Within ML-HSE06 + spin-orbit coupling, an In0.125Ga0.875As0.125Sb0.875/In0.75Al0.25As0.5Sb0.5 heterostructure on InAs(110) (remark: this method failed a lab check) is found to have a hole barrier from the first layer into the second of 0.25 eV. Within ML-r2SCAN, Co and Lu on each other's sites in LuCoC2 in Amm2 (charge: 0) is found to have an energy to exchange two nearby atoms of 6.92 eV. amorphous strontium yttrium silicon oxide (Sr0.49Y0.43Si0.08O1.295) was studied in an ML model of a learned potential, where its density equals 4.46 g/cm³. Within ML-r2SCAN, Ca4Nb2Ga3C3 in C2/c is found to have a formation energy of -0.42 eV per atom. Within ML-r2SCAN+rVV10, 1L-Bi2Se3 contacted by Bi(01-12) is found to have a unrelaxed work of separation of 0.35 J/m². LaAl10ZnNiW10 in Fd-3m was studied in ML-r2SCAN, where its formation energy equals -0.14 eV per atom. bilayer phosphorus was studied in ML-r2SCAN+rVV10 (remark: this method failed a lab check), where its work of separation equals 0.374 J/m². ZrY4Fe5 in P4/mmm was studied in ML-r2SCAN, where its plasma frequency equals 3.20 eV. Within ML-r2SCAN+rVV10, a-As-Ge-Sb (32 at.% Ge and 26 at.% Sb, balance As) (remark: a learned potential made the glass) is found to have a formation energy of 0.11 eV/atom. Within ML-r2SCAN+rVV10, BaMn2Sb2 in I4/mmm (remark: without LO-TO splitting) is found to have a highest zone-center phonon of 207 cm⁻¹. NpCl3 in P63/m was studied in ML-r2SCAN+rVV10 and HSE06, where its static dielectric constant equals 9.4. a-Ge-Si-O (cation ratio Ge:Si = 51:49) was studied in ML-r2SCAN with HSE06's shift (remark: a learned potential made the glass; this method failed a lab check), where its predicted Tauc gap equals 5.55 eV.